The numbers that follow are not calculations or measurements: all are machine-learned estimates of what the specified method would give. Some random noise has been added.

Checked the ML-estimated HSE06 interstitial binding energy (relative to the existing neutral cluster and a distant neutral interstitial, positive if bound) for an extra N atom between lattice sites added to a vacancy decorated with three Se on adjacent substitutional sites in Ge and got 1.4 eV.
The ML-estimated HSE06 result for the total association energy (energy released when the vacancy and all dopants come together, all species neutral) of a cluster of one Se and three P substituted next to a vacancy in Ge is about 6.47 eV.
For Ti at an interstitial site added to a cluster of two Ge substituted next to a vacancy in Si (Fd-3m), ML-estimated HSE06 gives the interstitial detachment energy (cost of moving the added interstitial far from the cluster, all species neutral) as 2.98 eV.
For reference, the ML-estimated HSE06 complex binding energy (sum of the two neutral formation energies minus that of the neutral pair) for a pair of adjacent defects in SiGe, ordered as zinc blende (the real alloy is random) comprising Cd occupying one Ge site and a single N interstitial is 1.6 eV.
In the case of interstitial Mo attached to the Si2V cluster in germanium, the attachment energy (one extra neutral interstitial joining a neutral cluster, positive if bound) from ML-estimated HSE06 is 3.9 eV.
